We used a machine-learned model to estimate what the named method would give for every value below; these are not calculations or measurements. Some random noise has been added.

For SiGe, ordered as zinc blende (the real alloy is random) with Sc on the Si sublattice sitting right next to the Sn_Ge substitutional defect (remark: all defects neutral), the binding energy expected from ML-predicted HSE06 is 0.3 eV.
If ML-predicted HSE06 is used for a vacancy whose nearest neighbours include one Bi and three Si in Ge (remark: all defects neutral), the resulting overall binding energy is 2.27 eV.
For a system consisting of the vacancy-dopant cluster SnN2V in germanium, the ML-predicted HSE06 total association energy (energy released when the vacancy and all dopants come together, all species neutral) is 4.29 eV.
Within the ML-predicted HSE06 approximation, the interstitial trapping energy for an interstitial B atom held at the dopant-decorated vacancy P3V in germanium (remark: all defects neutral) takes the value 4.0 eV.
In this work, the trapping energy (energy released when the neutral cluster binds one more neutral interstitial) for the defect in Ge made by adding the Pt interstitial to a dopant-vacancy complex of composition P4V at the ML-predicted HSE06 level is 3.8 eV.
The ML-predicted HSE06 value of the sequential binding energy (energy with which the preformed neutral cluster holds one further neutral interstitial) for Ag at an interstitial site attached to a single SV defect in Ge (Fd-3m) is about 3.5 eV.
The pair binding energy (energy of the isolated neutral defects minus that of the neutral pair) for the 1NN complex of the P-on-Si substitution with the Hf_i defect in SiGe (F-43m), according to ML-predicted HSE06, is 0.79 eV.
At the ML-predicted HSE06 level, the complex binding energy (sum of the two neutral formation energies minus that of the neutral pair) for the nearest-neighbour configuration of an extra Li atom between lattice sites and a single Co atom replacing Ge in SiGe, ordered as zinc blende (the real alloy is random) is 1.7 eV.
Evaluating the binding energy (separated minus paired, all defects neutral) for substitutional La as a nearest neighbour of the Ti interstitial in germanium with ML-predicted HSE06 gives about 2.10 eV.
Turning to SiGe, ordered as zinc blende (the real alloy is random) with interstitial Cu sitting right next to Fe at a site normally held by Ge, the ML-predicted HSE06 binding energy (drop in energy from two distant neutral defects to one neutral pair) amounts to 2.0 eV.
For the pair binding strength (energy by which the neutral pair lies below its separate neutral constituents) of the Mo_i defect next to an interstitial Ag atom in Ge (Fd-3m), ML-predicted HSE06 yields 0.68 eV.
With exchange and correlation described by ML-predicted HSE06, the pair binding energy (energy of the isolated neutral defects minus that of the neutral pair) for the first-neighbour pair formed by the Be_Ge substitutional defect and As at a site normally held by Si in SiGe is about 1.8 eV.
For interstitial W trapped by a dopant-vacancy complex of composition SiV in Ge, the ML-predicted HSE06 interstitial detachment energy (cost of moving the added interstitial far from the cluster, all species neutral) is 3.6 eV.
System: F at an interstitial site trapped by a dopant-vacancy complex of composition Bi2V in germanium; functional: ML-predicted HSE06; capture energy (drop in energy on adding one neutral interstitial to the neutral cluster): about 1.8 eV.
The ML-predicted HSE06 value of the binding energy (neutral pair relative to its separate neutral parts, positive if bound) for a substitutional Bi atom in the first coordination shell of the Mn interstitial in germanium is about 0.4 eV.
Density functional theory with ML-predicted HSE06 puts the pairing energy (isolated neutral defects minus neutral pair, positive if bound) for a single Cu atom replacing Ge and one Ni atom in place of a host Ge atom on neighbouring sites in SiGe, ordered as zinc blende (the real alloy is random) at 0.2 eV.
The ML-predicted HSE06 prediction for the binding energy (energy released when two neutral defects form a neutral pair) of Te on a host lattice site paired with the Ga_Ge substitutional defect at nearest-neighbour distance in Ge (Fd-3m) is 1.5 eV.
ML-predicted HSE06 predicts the binding energy for a single Sb atom replacing Si adjacent to the Cl_Si substitutional defect in silicon (remark: all defects neutral) to be about 1.2 eV.
